Zr<sub>2</sub>O<sub>2</sub>SeS (space group P4mm, No. 99), interstitial Li atom (Li<sub>i</sub>) by an ML model of the study of a defect (r2SCAN+rVV10, against HSE06's band edges) (remark: further charges may be stable) => defect formation energy at mid-gap under the most favorable growth conditions 1.44 eV
Zr<sub>3</sub>Al<sub>4</sub>O<sub>12</sub> (space group P4/nbm, No. 125), substitutional Mg impurity at the Zr site (Mg<sub>Zr</sub>), under the most favorable growth conditions for the defect by ML-r2SCAN with HSE06 band edges (remark: further charges may be stable) => formation energy for E<sub>F</sub> in the middle of the band gap 1.00 eV